Machine-learning estimates, not calculations

Formula	Theory	Remark	Ideal work of separation [J/m²]
C2/m Ni3Sn4(001) on R-3m Bi(0001)	surrogate r²SCAN+rVV10	-	0.86
Sb(0001) deposited on brookite-structured TiO2(001)	surrogate r²SCAN+rVV10	this method failed a lab check: a work of adhesion's change between two substrates	0.28
TiAl(101) on K-ended KMgF3(001) (cubic perovskite structure)	surrogate r²SCAN+rVV10	this method failed a lab check: a work of adhesion's change between two substrates	0.36
tetragonal Ba2Nb5O9(001) on top of orthorhombic GeSe(100)	surrogate r²SCAN+rVV10	this method failed a lab check: work of separation	0.93
hexagonal NiSb(10-10) on top of tetragonal NbP(001)	surrogate r²SCAN+rVV10	-	2.6
cubic Mo3Ge(100) on top of W(100) [Im-3m]	surrogate r²SCAN+rVV10	-	5.52
Ca(111) deposited on OsO2(110)	surrogate r²SCAN+rVV10	this method has passed no lab check, and failed one on pairs that react	3.81
orthorhombic Sr3GeO(001) on top of cubic Rb2Se(110)	surrogate r²SCAN+rVV10	-	0.52
cubic CuAu3(110) on top of cubic Si(100)	surrogate r²SCAN+rVV10	this method failed a lab check: work of separation	2.87
orthorhombic ScGe2(010) on top of cubic LiTl(110)	surrogate r²SCAN+rVV10	-	1.38
P-3m1 Ni2In3(10-10) on Pmmn Ag3Sn(100)	surrogate r²SCAN+rVV10	-	2
rhombohedral RbNdSe2(0001) on top of monoclinic Ba2Bi2O5(10-1)	surrogate r²SCAN+rVV10	-	0.66